{"compound": "tetragonal AgAlSe2 (101) on a tetragonal ZnSnAs2 (110) substrate", "method": "ML-r²SCAN+rVV10 with HSE06 band edges", "conduction offset (film less substrate) [eV]": 0.74}
{"compound": "Na2PuScSe3S6", "space_group": "P2", "method": "ML-r²SCAN+rVV10", "distance to the next valence band of its spin [eV]": 0.055}
{"compound": "triclinic Sb8Te9S3", "space_group": "P-1", "system": "(01-1) facet", "method": "ML-r²SCAN+rVV10", "filled surface states above valence top [eV]": 0.116}
{"compound": "orthorhombic TlAl3O3(OH)5F", "space_group": "Pmn21", "method": "ML-DD-r²SCANH with spin-orbit coupling", "excess of the least direct gap over the band gap by DD-r2SCANH [eV]": 0.012}
{"compound": "KUTaSe3S3", "space_group": "P-1", "method": "ML-r²SCAN+rVV10", "hole mass (along c) [m_e]": 3.4}
{"compound": "Er8Mg3HgS16", "space_group": "Pnma", "method": "ML-r²SCAN", "hole polaron binding [meV]": 86}
{"compound": "V5Cr25Ge6Au4", "space_group": "P-4m2", "method": "ML-r²SCAN", "daylight through a 10 nm film [%]": 15.4}
{"compound": "monoclinic scandium molybdenum oxide (ScMoO3)", "space_group": "C2", "method": "ML-r²SCAN+U", "elastic constant (C66) [GPa]": 73.4}
{"compound": "monoclinic Li2NiGeS4", "space_group": "Pc", "method": "ML-r²SCAN and HSE06", "largest longitudinal g [mV m/N]": 63}
{"compound": "orthorhombic yttrium titanium sulfide (Y2TiS5)", "space_group": "Pnma", "method": "ML-r²SCAN", "birefringence": 0.146}
{"compound": "tetragonal LaNi2GeAs", "space_group": "I4mm", "method": "ML-r²SCAN", "elastic constant (C12) [GPa]": 55}
{"compound": "hexagonal LaNi4Au6 intermetallic", "space_group": "P-6m2", "method": "ML-r²SCAN", "highest plasma frequency [eV]": 3.79}